Estimates, from a fitted model

For each compound: ML-estimated Debye temperature [K]; ML-estimated bulk modulus [GPa]; ML-estimated highest zone-centre phonon frequency [cm⁻¹]; ML-estimated average volume per atom [Å³]
ZrPb$_3$: 135 66 123 25.6
Au0.62Pt0.38Te2 (P-3m1): 185 52 167 26.2
RuAuO2: 302 200 706 12.56
CePtC$_2$: 315 144 1213 15.03
orthorhombic AuAlS$_2$ (#72): 225 65 481 20.1
La$_3$Ge$_4$Ir$_4$: 243 145 262 20.4
VMo$_3$O$_8$: 572 220 776 10.64
O$_{4.4}$Mn$_{0.6}$P: 396 37.4 1260 12.87
Ba$_2$CdNi$_{0.75}$Co$_{1.25}$As$_2$O$_2$: 238 68 426 19.00
ZrPd2Ga: 199 141 192 16.24
CoAgAs: 261 117 259 14.90
BaAl2As2: 295 49.6 401 25.8
tetragonal Ba$_2$Mn$_2$CuAs$_2$O$_2$ (#139): 256 63 380 19.10
Ta$_{1.31}$Mn$_{1.69}$: 353 191 327 13.98
V$_{1.9}$CoP$_{0.1}$O$_6$: 410 64 971 11.51
Sr$_3$Ge$_2$Ru: 231 44.9 248 28.2